Surrogate-model predictions

| formula | space group | case | functional | result |
|---|---|---|---|---|
| baddeleyite-type HfO2 | - | Ag on Hf's site next to C on Hf's site | estimated HSE06 | neutral binding energy 1.47 eV |
| wurtzite GaN | P63mc | Mn on Ga's site next to Zn on Ga's site | ML-predicted HSE06 | neutral binding energy 1.19 eV |
| 3C-SiC | - | nearest-neighbour configuration of a single C vacancy and Zn on the C sublattice | surrogate HSE06 | binding energy (attraction positive) for Zn_C(-1) + v_C(+2) → Zn_C–v_C(+1) 2.41 eV |
| monoclinic ZrO2 | - | Ba_Zr substitution next to interstitial Li | ML-estimated HSE06 | charge-neutral pair binding energy 3.83 eV |